We used a machine-learned model to estimate what the named method would give for every value below; these are not calculations or measurements. Some random noise has been added.

Result for an As–Fe defect pair (As_O–Fe_i) in rhombohedral lanthanum aluminate (R-3c, rhombohedral), ML-estimated HSE06 level, binding energy (positive if they attract) (between neutral defects): about 3.5 eV.
For As on the Si sublattice at the junction of Mo3Ge and Si(001) (remark: an idealized interface), the segregation energy expected from ML-estimated r²SCAN is -0.9 eV.
Applied to the 1NN complex of the C_Mo substitutional defect with a single Zr adatom in 1L MoTe2, ML-estimated HSE06 gives the defect-pair binding energy (all species neutral, positive for attraction) as 4.44 eV.
Applied to vanadium at an interstitial site in the interfacial region of TiPt3 (relaxed from COD 1539263)/Si(110) (remark: an idealized interface), ML-estimated r²SCAN gives the energy of segregation (dopant at the optimal interface site minus dopant in the semiconductor) as -2.0 eV.
Evaluating the binding energy of the complex for neutral pair from neutral constituents (positive means attraction) for H incorporated on the Ge sublattice adjacent to the Nb interstitial (H_Ge–Nb_i) in zinc-blende Si0.5Ge0.5 (ordered alloy structure) with ML-estimated HSE06 gives about 2.92 eV.
Method: ML-estimated r²SCAN; property: segregation energy (best interface site versus semiconductor bulk, negative values favour pile-up); structure: the Al_i defect placed at the Pb (fcc)-on-Si(110) interface (remark: an idealized interface); value: -2.1 eV.
The value we adopt for the ML-estimated r²SCAN bulk-to-interface segregation energy of the Se-on-Si substitution at the plane of contact between HfSi and SiGe(001) (remark: an idealized interface) is -2.70 eV.
The ML-estimated HSE06 result for the complex binding energy for neutral pair from neutral constituents (> 0 is attractive) of a complex of a vacant Ti site and a substitutional Ga impurity at the Sr site in antiferrodistortive strontium titanate is 5.8 eV.
Turning to the ErBi (relaxed from COD 1539423)/Si(111) interface with a single Te atom replacing Si (remark: an idealized interface), the ML-estimated r²SCAN dopant segregation energy amounts to -2.1 eV.
[ML-estimated HSE06] The binding energy (positive if they attract) (between neutral defects) for tellurium-site arsenic complexed with a lithium interstitial in cubic CdTe is about 1.5 eV.
